Estimates, from a fitted model

ML-estimated bulk modulus [GPa]
AlZnCsF₆ = 46.5
Al0.3Ga0.7PO4 = 38.8
GaAl₃Ca₉As₁₀ = 53
Os₂Tm₂O₇ (Fd3̄m, no. 227) = 199
NdP5 = 54
Os₂CaLi₄O₁₀ = 77
CsEuFe₄As₁.₇₂Sb₂.₂₈ (P4/mmm, no. 123) = 44.6
Ni₁₂Hf₂P₇ = 200
Sr₀.₂₆Ba₀.₇₄ClF = 46.4
Ca₃Rb = 10.8
W₂NaO₆ = 133
RbGe₂Br₅ = 12.2
NH₄As₄O₆Cl = 25.0
Ti3O2 = 201
ScHf₃CeS₉ = 58
Ru₂CaO₄ = 190
HgPd3S4 = 104
LaCePt7 = 174
HfCsS₂ = 55
yttrium zirconate = 167
IrCu₇ (Fm3̄m, no. 225) = 165
P4/mmm Cu3GeC4 = 81
Cr₂GeO₄ = 133
In₅As₄ = 54